Estimates for ideal, clean interfaces

| Formula | Functional | Remark | Work of separation W_sep [J/m^2] |
|---|---|---|---|
| AlTi4N3(0001)/TbZn(111) junction | ML-estimated r²SCAN+rVV10 | - | 3.3 |
| Sb(0001)/SrTl(111) junction | ML-estimated r²SCAN+rVV10 | - | 0.8 |
| I-4 Ti3Ge(110) on Pm-3m YbIn(100) | ML-estimated r²SCAN+rVV10 | - | 2.4 |
| Cr(100)/Si(110) junction | ML-estimated r²SCAN+rVV10 | this method failed a lab check: work of separation | 3.1 |
| MgCu2(100)/TaTe2(20-1) junction | ML-estimated r²SCAN+rVV10 | - | 1.2 |
| PtCoO2(0001)/PrB6(111) junction | ML-estimated r²SCAN+rVV10 | - | 4.8 |
| P-6m2 TaN(11-20) on Pm-3m HfRu(110) | ML-estimated r²SCAN+rVV10 | - | 3.8 |
| Nb3Pt(111)/TaSb2(10-1) junction | ML-estimated r²SCAN+rVV10 | - | 2.7 |
| P4/mmm TiAl(110) on Fm-3m Ir(111) | ML-estimated r²SCAN+rVV10 | - | 5.3 |
| LuRh2(100)/WS2(0001) junction | ML-estimated r²SCAN+rVV10 | this method failed a lab check: work of separation | 1.4 |
| Pnma Ru2Si(010) on I-42m Zr3GeO8(001) | ML-estimated r²SCAN+rVV10 | this method failed a lab check: work of separation | 1.5 |
| CoSn2(101)/ScAl3(100) junction | ML-estimated r²SCAN+rVV10 | - | 1.7 |
| TiIr3(111)/OsAs2(010) junction | ML-estimated r²SCAN+rVV10 | this method failed a lab check: work of separation | 3.3 |
| Sr(111)–HfO2(101) (tetragonal zirconia structure) interface | ML-estimated r²SCAN+rVV10 | this method failed a lab check: a work of adhesion's change between two substrates | 0.9 |
| Fm-3m Cu(111) on I-42d AgAlS2(110) | ML-estimated r²SCAN+rVV10 | this method failed a lab check: work of separation | 1.3 |
| Nd2O2Se(0001)/YCuS2(001) junction | ML-estimated r²SCAN+rVV10 | - | 0.7 |